Within ML-DFT-r2SCAN, the chromium niobium selenide CrNb2Se4 (space group No. 164) (remark: without LO-TO splitting) is found to have a highest-frequency Γ mode without LO–TO splitting of 290 cm^-1.

the Hf5Si3/zinc sulfide (110) metal-semiconductor junction was studied in ML-DFT-r2SCAN, where its energy per unit interface area equals 0.21 J m⁻².

Within ML-DFT-r2SCAN, the barium manganese oxide Ba9Mn7O21 (space group No. 167) is found to have an elastic shear modulus of 52 GPa.

amorphous Ni53W25Hf22 oxide was studied in ML-r2SCAN with HSE06's shift (remark: a learned potential made the glass; this method failed a lab check), where its predicted E_Tauc equals 4.10 eV.